Properties predicted by machine learning (not first-principles results):

When the rhombohedral Cs₂O(0001)/foordite SnNb₂O₆(100) interface is calculated with ML-r²SCAN+rVV10 (remark: this method failed a lab check), the work of separation is 0.48 J/m².

We ran ML-r2SCAN meta-GGA on GeB₅As₄ in Pmma and found that its plasma frequency is 3.61 eV.

When a magnesium-on-scandium substitution in Sc₂O₃ (scandium(III) oxide) in C2/m (at the chemical potential limit most favorable to the defect) is calculated with ML-r²SCAN with HSE06 band edges (remark: further charges may be stable), the formation energy with Fermi level in mid gap is -0.23 eV.

We ran ML-r2SCAN meta-GGA on crystalline Nb₃TiN₄ deposited on a-HfO₂, with 4.5 interfacial O atoms per nm² (remark: a learned potential made the glass) and found that its unrelaxed work of separation is 4.40 J/m².

We ran ML-r2SCAN meta-GGA on the (100) face of bismuth scandium oxide (BiSc₃O₆) in P2₁2₁2₁ (from the bulk band edges) and found that its ionization potential is 5.21 eV.

We ran ML-r²SCAN+rVV10 on stannite Ag₂ZnSiS₄ and found that its predicted band gap is 1.62 eV.

When intermetallic Rh₅Cr₃ in I4̄m2 is calculated with ML-r2SCAN meta-GGA, the plasma frequency is 3.79 eV.

We ran ML-r2SCAN meta-GGA on RbTiON in Pbca and found that its predicted band gap is 2.69 eV.

When potassium sodium bromide (K₃NaBr₄) in Cmmm is calculated with ML-r²SCAN+rVV10, the mean electron mass is 0.37 electron masses.

We ran ML-r2SCAN meta-GGA on Y₃Al₄Ga₂Pt₂Au₄(112) in I4/mmm and found that its surface energy is 1.28 J/m².

When the 3C-SiC/a-Mg₀.₇Sc₀.₃O₁.₁₅ interface is calculated with ML-r²SCAN with hybrid band edges (remark: a learned potential made the glass; this method failed a lab check), the electron barrier is 2.77 eV.

When Na2ZnSiSn3Ge5 in C2/c is calculated with ML-r²SCAN+rVV10, the predicted band gap is 0.33 eV.

We ran ML-r2SCAN meta-GGA on silver indium hafnium sulfide (AgInHfS₃) in Cmcm and found that its bulk modulus is 45.2 GPa.

We ran ML-r2SCAN meta-GGA on the (112̄6) face of zinc molybdenum oxide (Zn₄MoO₇) in R3 and found that its ionization potential is 6.58 eV.

We ran ML-HSE06 + spin-orbit coupling on the interface of InₓGa₁₋ₓAs (x = 0.875) with AlAs₁₋ₓSbₓ (x = 0.875) grown on GaAs(001) (remark: this method failed a lab check) and found that its electron barrier from the first layer into the second is 0.60 eV.

We ran ML-r2SCAN meta-GGA on intermetallic LuFeGa in Pnnm and found that its bulk modulus is 92 GPa.